Surrogate-model predictions

{"compound": "polar orthorhombic HfO2", "space_group": "Pca21", "system": "Cr interstitial in the first coordination shell of an interstitial K atom", "method": "ML-estimated HSE06", "reaction energy gain for Cr_i(+4) + K_i(+1) → Cr_i–K_i(+5) [eV]": -0.42}
{"compound": "2H-AlN", "system": "nearest-neighbor pair of interstitial Na and a Na atom at an interstitial site", "method": "ML-estimated HSE06", "binding energy for E_F pinned at mid-gap [eV]": -0.38}
{"compound": "hexagonal La2O3", "system": "complex of nitrogen in place of one oxygen atom and a tin atom occupying a lanthanum site", "method": "estimated HSE06", "binding energy (positive if they attract) (Fermi level at mid-gap) [eV]": 0.85}
{"compound": "GaAs", "space_group": "F-43m", "system": "diffusing Mn interstitials, q = 0, zinc-blende", "method": "ML-HSE06", "migration barrier [eV]": 0.43}
{"compound": "rutile TiO2", "space_group": "P42/mnm", "system": "interstitial Ni next to interstitial vanadium (V, which isn't a vacancy)", "method": "ML-estimated HSE06", "remark": "shallow levels aren't counted", "double donor level (2+/+) above Ev [eV]": 2.66}
{"compound": "ZrO2", "space_group": "P21/c", "system": "-5 state of B_Zr bound to a nearest-neighbour Zr vacancy, monoclinic", "method": "ML-predicted r2SCAN", "migration barrier [eV]": 2.23}
{"compound": "2H-WSe2", "system": "complex of niobium in place of one tungsten atom and silicon on the tungsten site", "method": "ML-estimated HSE06", "binding energy (positive if they attract) (Nb_W(-1) + Si_W(-1) → Nb_W–Si_W(-2)) [eV]": -0.44}
{"compound": "zinc-blende ZnS", "space_group": "F-43m", "system": "Ag in place of one Zn atom next to a C atom occupying a Zn site", "method": "surrogate HSE06", "remark": "shallow levels aren't counted", "+2/+1 ionization level above the VBM [eV]": 0.01}
{"compound": "alpha-SnO", "space_group": "P4/nmm", "system": "complex of Ta on the Sn site and a vacancy on the Sn site", "method": "ML-predicted HSE06", "binding energy (positive if they attract) (Ta_Sn(+1) + v_Sn(-2) → Ta_Sn–v_Sn(-1)) [eV]": 0.69}
{"compound": "germanium", "system": "substitutional Bi on the Ge sublattice paired with a vacancy on the Ge site", "method": "ML-predicted HSE06", "binding energy (positive if they attract) (between neutral defects) [eV]": 1.91}
{"compound": "beta-Ga2O3", "space_group": "C2/m", "system": "interstitial K atom with the Na-on-Ga substitution as its nearest neighbour", "method": "ML-estimated HSE06", "binding energy (positive if they attract) (Na_Ga(-2) + K_i(+1) → Na_Ga–K_i(-1)) [eV]": 1.25}
{"compound": "bixbyite Sc2O3", "system": "substitutional Nb on the Sc sublattice next to a H_i interstitial", "method": "ML-estimated HSE06", "remark": "shallow levels aren't counted", "(-1/-2) level measured from the valence band maximum [eV]": 5.63}